Learned estimates of DFT results for materials that may not exist (not calculations).

[ML-r²SCAN] Al4 Co4 Mn1 Pt2 [P1]: interband imaginary permittivity ε″ at 1.25 eV = 25.6
[ML-r2SCAN+rVV10] Bi2 Sr1 Te4 [Cmcm]: estimated volume deformation potential of the band gap aV = 0.11 eV
[ML-r²SCAN] Cs4TaSe4 [P321]: volumetric mass density = 4.34 g cm⁻³
[ML-r²SCAN] Au1 Ba2 Co1 Pd4 Sn11 [P-4m2]: average interband contribution to Im(ε) in the 800–2500 nm range = 45.5